Machine-learning estimates, not calculations

antifluorite-type Li2O(111) covered by Ga(010); ML-predicted r2SCAN+rVV10 (remark: this method failed a lab check: a work of adhesion's change between two substrates); ideal work of separation 0.52 J m-2
ScAlN2(010) [wurtzite (10-10)] deposited on NdBO3(101); ML-predicted r2SCAN+rVV10; ideal work of separation 1.72 J m-2
Ni3S2(10-11) deposited on NiB(111); ML-predicted r2SCAN+rVV10; ideal work of separation 1.67 J m-2
MoP(10-10) deposited on CuInTe2(001); ML-predicted r2SCAN+rVV10 (remark: this method failed a lab check: work of separation); ideal work of separation 1.03 J m-2
Pm-3n Nb3Te(111) on P-421m BaSe3(100); ML-predicted r2SCAN+rVV10 (remark: this method failed a lab check: work of separation); ideal work of separation 3.32 J m-2
Fm-3m LaTe(100) on Cmcm MgTi2O5(110); ML-predicted r2SCAN+rVV10 (remark: this method failed a lab check: work of separation); ideal work of separation 1 J m-2
LaRu2(100) deposited on MgAs4(101); ML-predicted r2SCAN+rVV10 (remark: this method failed a lab check: work of separation); ideal work of separation 2.61 J m-2
TaN(10-10) [P-6m2] deposited on TmIn3(110); ML-predicted r2SCAN+rVV10; ideal work of separation 1.83 J m-2
LaRu2(111) deposited on K2O(111); ML-predicted r2SCAN+rVV10 (remark: this method failed a lab check: work of separation); ideal work of separation 1.11 J m-2
Re(10-11) deposited on V2MoO8(010); ML-predicted r2SCAN+rVV10 (remark: this method failed a lab check: work of separation); ideal work of separation 3.48 J m-2
C2/m TaAs2(10-1) on Im-3m Li(111); ML-predicted r2SCAN+rVV10; ideal work of separation 2.08 J m-2
R-3m B13C2(01-15) on R-3 CaSnO3(01-12); ML-predicted r2SCAN+rVV10 (remark: this method failed a lab check: work of separation); ideal work of separation 2.49 J m-2